ML estimates (not calculations)

With ML-r2SCAN, we obtain for the (20-21) facet of trigonal MgMn₂P₂ (P-3m1) an ionization potential of 4.35 eV.
Calculations on β-AlₓIn₁₋ₓGaO₃ (x = 0.75)/β-(AlₓGa₁₋ₓ)₂O₃ (x = 0.75) on a (−201) β-Ga₂O₃ substrate with an ML model of a dielectric-dependent hybrid with spin–orbit coupling (remark: this method failed a lab check) yield an Ev(β-Al₀.₇₅In₀.₂₅GaO₃) - Ev(β-Al₁.₅Ga₀.₅O₃) of 0.42 eV.
Calculations on bilayer YS3 with ML-r2SCAN+rVV10 (remark: this method failed a lab check) yield a work of adhesion of 0.328 J/m².
With ML-r2SCAN+U and PBEsol+U, we obtain for tetragonal Ba₃FeSbO₇ (I4mm) an εs of 19.8.
Calculations on hexagonal CrSi₂(10-10) on top of cubic PbF₂(110) with ML-r2SCAN+rVV10 with HSE06 band edges yield an Ev(CrSi₂) - Ev(PbF₂) of 3.51 eV.
With ML-r2SCAN, we obtain for a dilute Ti impurity in hexagonal Y (P6₃/mmc) an E_sol relative to the pure solute element of 0.76 eV.
Calculations on the (112) surface of SmCr5Al (P4/mmm) with ML-r2SCAN yield a work function φ of 3.76 eV.
Calculations on the DyₓY₁₋ₓO₂ (x = 0.8)–GaN interface with ML-r2SCAN with hybrid band edges (remark: a learned potential made the glass; this method failed a lab check; 4f levels left out) yield a ΔEc (Dy₀.₈Y₀.₂O₂ relative to GaN) of 1.54 eV.
With ML-r2SCAN+U, we obtain for monoclinic Zn₂SnTa₂O₈ (C2/c) a formation energy from the elements of -2.44 eV per atom.
With ML-r2SCAN, we obtain for monoclinic Zn₂Fe₇NiW₂O₁₈ (Cm) a formation energy from the elements of -1.74 eV per atom.
Calculations on the (100) facet of tetragonal BaMn₂SbP (I4mm) with ML-r2SCAN yield an ionization potential of 3.84 eV.
Calculations on Ba₀.₅Pb₀.₅Hf₀.₂₅Ti₀.₇₅O₃/KₓAg₁₋ₓNbO₃ (x = 0.5) on a (001) SrTiO₃ substrate with an ML model of a dielectric-dependent hybrid with spin–orbit coupling (remark: this method failed a lab check) yield an Ev(Ba₀.₅Pb₀.₅Hf₀.₂₅Ti₀.₇₅O₃) - Ev(K₀.₅Ag₀.₅NbO₃) of 0.38 eV.
Calculations on monolayer WSSe (Se side down) supported on Sn(100) with ML-r2SCAN+rVV10 with HSE06 band edges (remark: this method failed a lab check) yield an electron injection barrier of 1.04 eV.
Calculations on a Pt(001) coating on Ti-terminated 211 MAX-structured Ti₂SC(0001) with ML-r2SCAN+rVV10 (remark: this method failed a lab check) yield an interfacial work of separation of 6.10 J/m².
With ML-PBEsol+U, we obtain for Sr2BiScO6 (I4/m) an εs of 24.0.
With ML-HSE06 with spin–orbit coupling, we obtain for In₀.₄₃₇₅Al₀.₅Ga₀.₀₆₂₅Sb/AlₓGa₁₋ₓSb (x = 0.5) on a (001) GaSb substrate (remark: this method failed a lab check) an Ec(Al₀.₅Ga₀.₅Sb) - Ec(In₀.₄₃₇₅Al₀.₅Ga₀.₀₆₂₅Sb) of 0.03 eV.